Surrogate-model predictions

wurtzite GaN (P63mc), Ca on Ga's site next to Mo on Ga's site by ML-estimated hybrid DFT (HSE06) -> binding energy of the complex (positive means attraction) for neutral pair from neutral constituents 2.68 eV
IGZO (P2/m, monoclinic), pair made of substitutional cadmium on the zinc site and substitutional lithium on the zinc site, ordered alloy phase by ML-estimated hybrid DFT (HSE06) (remark: shallow levels aren't counted) -> E(-/0) - E$_{VBM}$ 0.69 eV
fcc gold, diffusion of gold-site strontium via gold vacancies by estimated DFT (r2SCAN) -> migration barrier 1.48 eV
AlAs (F-43m), Mo migration by the interstitial mechanism, zinc-blende, charge +3 by estimated hybrid DFT (HSE06) -> migration barrier 1.9 eV
rutile germania, pair made of substitutional fluorine on the oxygen site and an interstitial nitrogen atom by ML-hybrid DFT (HSE06) (remark: shallow levels aren't counted) -> E(0/+) - E$_{VBM}$ 1.83 eV
fluorite calcium fluoride, pair made of an interstitial potassium atom and an interstitial lithium atom by ML-hybrid DFT (HSE06) (remark: shallow levels aren't counted) -> E(0/2+) - E$_{VBM}$ 8.3 eV
rutile tin dioxide, pair made of substitutional beryllium on the tin site and an oxygen monovacancy by estimated hybrid DFT (HSE06) -> binding energy of the complex (positive means attraction) for Be$_{\mathrm{Sn}}^{×}$ + V$_{\mathrm{O}}^{••}$ ⇌ (Be$_{\mathrm{Sn}}$-V$_{\mathrm{O}}$)$^{••}$ 1.59 eV
tetragonal STO, pair made of substitutional selenium on the oxygen site and an interstitial chromium atom by estimated hybrid DFT (HSE06) (remark: shallow levels aren't counted) -> E$_{CBM}$ - E(0/+) 0.29 eV
monoclinic zirconium dioxide (P2$_1$/c, monoclinic), pair made of substitutional silver on the zirconium site and substitutional germanium on the zirconium site by ML-predicted hybrid DFT (HSE06) (remark: shallow levels aren't counted) -> E$_{CBM}$ - E(3-/2-) 3.19 eV
α-aluminum oxide, pair made of substitutional chlorine on the oxygen site and an interstitial fluorine atom by ML-predicted hybrid DFT (HSE06) -> binding energy of the complex (positive means attraction) for Cl$_{\mathrm{O}}^{•}$ + F$_{\mathrm{i}}^{•}$ ⇌ (Cl$_{\mathrm{O}}$-F$_{\mathrm{i}}$)$^{••}$ 0.42 eV
LaAlO3 (R-3c), Ta migration by the interstitial mechanism, rhombohedral, charge +5 by surrogate DFT (r2SCAN) -> migration barrier 3.16 eV
anatase TiO2 (I41/amd), interstitial Co next to interstitial N by ML-predicted hybrid DFT (HSE06) -> binding energy of the complex (positive means attraction) for neutral pair from neutral constituents 1.55 eV